Q: What does ML-HSE give for LaIn2Bi3 [Cmmm]?
A: The estimated energy band gap is 0.00 eV.

Q: What does ML-HSE give for Sc12AgAu2Se9 [P21/m]?
A: The estimated energy band gap is 0.00 eV.

Task: estimate the ML-HSE result for LiRb4KBi2 [P-6m2].
Answer: estimated energy band gap 0.38 eV

Q: What does ML-HSE give for Mg4Zn4CuPt4Au3 [Pca21]?
A: The estimated energy band gap is 0.00 eV.

Task: estimate the ML-HSE result for rhombohedral Sc₂NaRbO₄ [R-3m, No. 166].
Answer: estimated energy band gap 5.40 eV

Q: What does ML-HSE give for rhombohedral AlGeH₃CO₃ [R-3, No. 148]?
A: The estimated energy band gap is 5.99 eV.

Q: What does ML-HSE give for Sn13Te3 [Pmma]?
A: The estimated energy band gap is 0.00 eV.

Task: estimate the ML-HSE result for tetragonal Mg₃CoPaO₁₆S₃ [P-4m2, No. 115].
Answer: estimated energy band gap 3.43 eV

Q: What does ML-HSE give for Cs2Co3Mn3O16 [Cm]?
A: The estimated energy band gap is 1.86 eV.

Q: What does ML-HSE give for Mn7FeSi16Sb24 [P63/mmc]?
A: The estimated energy band gap is 0.05 eV.

Task: estimate the ML-HSE result for C5H6N3KO7 [P21/m].
Answer: estimated energy band gap 3.63 eV

Q: What does ML-HSE give for rhombohedral Rb₆K₆TeSe₉S₂ [R3m, No. 160]?
A: The estimated energy band gap is 1.84 eV.